This document contains no calculations or measurements, only machine-learned estimates of what each named method would give. Some random noise has been added.

Based on estimated r2SCAN, the interface segregation energy (referenced to the dopant inside the semiconductor, negative if the best interface site attracts it) for an extra F atom between lattice sites at the boundary between Si(001) and a film of Co (remark: an idealized interface) is estimated at -1.5 eV.
In the estimated HSE06 description of As on the N sublattice in the first coordination shell of one Ta atom in an interstitial position in BN (P63/mmc), the binding energy (energy released when two neutral defects form a neutral pair) is 0.81 eV.
The estimated r2SCAN functional places the segregation energy per atom (most stable interface position minus a position inside the semiconductor) for Mg on the Si sublattice at the plane of contact between amorphous Al2Hf2O7 and Si(001) (remark: an idealized interface; a learned potential made the glass) at about -1.3 eV.
For the ScB12/Si(001) interface with Sb substituting for Si (remark: an idealized interface), the segregation energy per atom (most stable interface position minus a position inside the semiconductor) expected from estimated r2SCAN is -1.21 eV.
Property: association energy (energy released on pairing, with all species neutral); system: the V_O defect immediately neighbouring a single Mo interstitial in GeO2 (P3121); estimated HSE06 value: 2.0 eV.
For the Re(0001)/TaN-ended ε-TaN-type TaN(11-21) interface with an amount of Mn equivalent to 0.62 ML (remark: not checked against measurements), we find the estimated r2SCAN work of separation (relaxed, with the impurity staying on whichever surface gives the lower energy) to be 4.65 J/m².
